InTl<sub>2</sub>NaCl<sub>6</sub> in P2<sub>1</sub>/c, monoclinic was studied in ML-r2SCAN+rVV10 (remark: without LO-TO splitting), where its highest optical phonon frequency at Γ equals 284 cm-1.

Te<sub>0.39</sub>As<sub>0.23</sub>Sb<sub>0.21</sub>Si<sub>0.09</sub>Se<sub>0.08</sub> glass was studied in ML-r2SCAN+D3 (remark: a learned potential made the glass), where its energy of formation (E<sub>form</sub>) equals 0.0 eV/atom.

The (001) surface of Ag2CdCl4 in P2/m was studied in ML-r2SCAN+rVV10, where its VBM depth below vacuum equals 6.6 eV.

TlPd<sub>6</sub>V in Fm-3m, cubic was studied in ML-r2SCAN+rVV10, from the Fermi surface, where its average plasma frequency ω<sub>p</sub> equals 3.1 eV.

Within ML-PBEsol, MoO<sub>5</sub>Pt<sub>3</sub> in R-3m, rhombohedral is found to have a predicted band gap of 0.0 eV.

Within ML-r2SCAN+rVV10 with HSE06 band edges, an In(101) coating on Sc<sub>2</sub>O<sub>3</sub>(110) (bixbyite structure) is found to have a Schottky barrier to the conduction band of 1.9 eV.

Within ML-r2SCAN, Sn<sub>2</sub>InLa in P4/mmm, tetragonal is found to have an orientation-averaged linear expansion coefficient α(300 K) of 18 ppm/K.

Ba in the Ta matrix (T = 900 K) was studied in ML-r2SCAN, where its ΔG<sub>seg</sub> at grain boundaries equals -1.7 eV.

Sn vacancy diffusion in SnGa<sub>2</sub>S in I-42d, tetragonal (ion charge: 3, path: the easiest) was studied in ML-HSE06 on a learned potential's paths, where its migration energy equals 1.1 eV.

In<sub>0.43</sub>Sn<sub>0.25</sub>Mg<sub>0.19</sub>Ga<sub>0.13</sub>O<sub>x</sub> glass was studied in ML-r2SCAN+rVV10 (remark: a learned potential made the glass), where its density equals 6.1 g/cm3.

Within ML-HSE06 + spin-orbit coupling, the Ge<sub>0.875</sub>Si<sub>0.125</sub>/Ge<sub>0.125</sub>Si<sub>0.875</sub> heterojunction, (001) orientation, at the in-plane lattice constant of Si<sub>0.90625</sub>Ge<sub>0.09375</sub> (remark: this method failed a lab check) is found to have a CBM of Si<sub>0.875</sub>Ge<sub>0.125</sub> relative to Si<sub>0.125</sub>Ge<sub>0.875</sub> of -0.3 eV.

Within ML-r2SCAN and r2SCAN+rVV10, ordered BaSe<sub>0.5</sub>S<sub>0.5</sub> in R-3m, rhombohedral is found to have an ε<sub>∞</sub> of 4.6.

Interstitial Ga in ZrAlGaO5 in Cmcm (in the growth that favours it most) was studied in ML-r2SCAN with HSE06 band edges (remark: further charges may be stable), where its E<sub>form</sub> (E<sub>F</sub> at midgap) equals 0.5 eV.

Cu2RuPt3WO10 in P3m1 was studied in ML-PBEsol+U (remark: without LO-TO splitting), where its highest optical phonon frequency at Γ equals 759 cm-1.

Within ML-HSE06, Y<sub>5</sub>BSe<sub>4</sub> in I4/m, tetragonal is found to have a predicted band gap of 0.0 eV.

Zn<sub>2</sub>RbCs<sub>3</sub>Si<sub>2</sub> in P-42c, tetragonal was studied in ML-r2SCAN, where its direction-averaged phonon thermal conductivity of the isotopically pure crystal at room temperature from the Boltzmann transport equation with r2SCAN equals 0.4 W/(m·K).